Surrogate-model predictions

ML-r²SCAN+rVV10 run on chromium aluminum carbide (0001) (P63/mmc)/copper(II) sulfide (0001) (P63/mmc) junction finished: work of interfacial separation = 4.5 J/m²
ML-r²SCAN+rVV10 run on praseodymium dihydride (111) (Fm-3m)/scandium borate (10-11) (R-3c) junction (remark: this method failed a lab check: work of separation) finished: work of interfacial separation = 1 J/m²
ML-r²SCAN+rVV10 run on copper(111) (Fm-3m)/ZrRh3(111) (Pm-3m) junction finished: work of interfacial separation = 3.8 J/m²
ML-r²SCAN+rVV10 run on TiAl(101) on WSi2(110) (molybdenum disilicide structure) (remark: this method has passed no lab check, and failed one on pairs that react) finished: work of separation (WoS) = 3.7 J/m²